Estimates for ideal, clean interfaces

{"formula": "film of orthorhombic Ta5B6(010) on hexagonal hafnium diboride (10-11)", "xc": "ML-predicted r²SCAN+rVV10", "work of separation [J/m²]": 5.02}
{"formula": "film of fcc gold(100) on tetragonal AlInP2(100) [zincblende (110)]", "xc": "ML-predicted r²SCAN+rVV10", "remark": "this method failed a lab check: work of separation", "work of separation [J/m²]": 1.69}
{"formula": "film of defect chalcopyrite zinc indium selenide (100) on tetragonal Ba2ZrO4(001)", "xc": "ML-predicted r²SCAN+rVV10", "work of separation [J/m²]": 0.26}
{"formula": "I-4 Cu2ZnSnS4(100) on Cmc21 Ca3Ti2O7(100)", "xc": "ML-predicted r²SCAN+rVV10", "work of separation [J/m²]": 0.32}
{"formula": "film of hexagonal lanthanum(0001) on tetragonal Zr2Ni(101)", "xc": "ML-predicted r²SCAN+rVV10", "work of separation [J/m²]": 2.47}
{"formula": "cerium(001) on top of B-type pentoxide-structured tantalum pentoxide (111)", "xc": "ML-predicted r²SCAN+rVV10", "remark": "this method failed a lab check: a work of adhesion's change between two substrates", "work of separation [J/m²]": 2.17}
{"formula": "film of bcc chromium(100) on trigonal thulium oxysulfide (01-11)", "xc": "ML-predicted r²SCAN+rVV10", "remark": "this method failed a lab check: work of separation", "work of separation [J/m²]": 1.94}
{"formula": "Pm-3m LaPd3(110) on P63mc MoN(10-10)", "xc": "ML-predicted r²SCAN+rVV10", "work of separation [J/m²]": 2.9}